Values estimated by a neural network for known or invented materials (not simulated directly):

Within ML-r2SCAN+rVV10 with HSE06 band edges, a film of PbSe(110) on Ba2MgWO6(110) is found to have a valence offset (film less substrate) of 2.8 eV.
C14H12BrNO2 (space group Pc) was studied in ML-r2SCAN+rVV10, where its estimated band gap equals 3.0 eV.
amorphous Al62Sc23Y9Si6 oxide was studied in an ML model of a learned potential, where its density equals 3.4 g/cm³.
a film of ilmenite-type CaSnO3(01-12) on trigonal Pr2O3(0001) was studied in ML-r2SCAN+rVV10 with HSE06 band edges (remark: 4f levels left out), where its valence offset (film less substrate) equals -0.9 eV.
Within ML-r2SCAN+rVV10 with HSE06 band edges, Mg on Ga's site in CdGa4As4Se (space group R3m) (in the growth that favours it most) (remark: further charges may be stable) is found to have a formation energy with Fermi level in mid gap of 0.7 eV.
the interface of β-(InxGa1−x)2O3 (x = 0.25) with β-(AlxGa1−x)2O3 (x = 0.25) (substrate: β-Ga2O3(001)) was studied in an ML model of a dielectric-dependent hybrid+SOC (remark: this method failed a lab check), where its electron barrier from the first layer into the second equals 0.7 eV.
Within ML-r2SCAN+rVV10 with HSE06 band edges, P-3m1 PtSe2(0001) on Pnma SnSe(100) (remark: this method failed a lab check) is found to have an electron barrier of 0.8 eV.
Within ML-r2SCAN meta-GGA, non-crystalline Si-Al-Ti-O-N (cation ratio Si:Al:Ti = 82:13:5, N/(N+O) = 0.3) (remark: a learned potential made the glass) is found to have a formation energy of -2.3 eV/atom.
Within an ML model of a dielectric-dependent hybrid+SOC, the interface of β-AlxIn1−xGaO3 (x = 0.75) with β-Al0.5In0.25Ga1.25O3 (substrate: β-Al1.25Ga0.75O3(010)) (remark: this method failed a lab check) is found to have an electron barrier from the first layer into the second of -0.3 eV.
MgLaP2Se6 (space group R3) was studied in ML-r2SCAN+rVV10 (remark: without LO-TO splitting), where its highest zone-center phonon frequency equals 457 cm⁻¹.
Within ML-HSE06 hybrid DFT, N replacing O in IrCaSiO6 (space group P-31c) (remark: further charges may be stable) is found to have a transition level above valence band (0/-1) of 1.6 eV.
Ba2MnMoO6 (space group Fm-3m) was studied in ML-HSE06 hybrid DFT, where its estimated band gap equals 2.3 eV.